ML estimates for known or invented materials:

NiO₆Sr₂W in Fm3̄m, No. 225 by ML-r2SCAN+U+rVV10 -> largest site-resolved magnetic moment 1.70 Bohr magnetons
La₂O₇Te₂ in I4₁/a, No. 88 by ML-r2SCAN+U and HSE06 -> infrared intensity sum 9396 km/mol